Estimates, from a fitted model

For each compound: ML-estimated thermal conductivity κ [W m⁻¹ K⁻¹]; ML-estimated highest phonon frequency [cm⁻¹]; ML-estimated formation enthalpy [eV/at.]; ML-estimated Debye temperature [K]
Rb4Ir5O12, 3.25, 683, -1.19, 260
LiMgCrP3, 3.73, 477, -0.55, 400
Cs2Ge2O5, 1.68, 903, -2.03, 230
Sb4Pd3Se3, 8.5, 214, -0.42, 220
PdMn2O6, 13.3, 695, -1.36, 540
Hf0.1Ti0.9C, 34.0, 681, -0.97, 840
K2Ti2O5, 2.75, 859, -2.91, 420
Si2Ge3Te6, 1.03, 443, -0.14, 170
Zn0.8Mg0.2S, 5.8, 378, -1.18, 340
FeCsO2, 3.13, 708, -1.79, 280
YAgS2, 1.17, 298, -1.57, 240
Yb2Ho2Er2Si6O21, 4.01, 1062, -3.54, 480
Ba6Cr2Ni10, 2.96, 278, -0.05, 160
KGeClO6, 2.89, 1020, -0.92, 350
RbRhS2, 3.54, 353, -0.88, 300
Zr0.88Ti0.12CoSb, 11.5, 269, -0.77, 390
BiPbSO, 1.52, 426, -0.81, 170
Fe3NbO7, 3.95, 832, -2.05, 520
Rb9In4BiTe12, 0.465, 178, -0.89, 120
Rb3Sb4I6Cl13, 0.462, 285, -1.02, 120
Na2Sb2H2O7, 2.34, 1872, -1.63, 400
PdMnS (space group P2_13, No. 198), 2.38, 310, -0.67, 250
TiNbGe, 18.8, 330, -0.61, 410
HfSbIr, 7.5, 188, -1.02, 270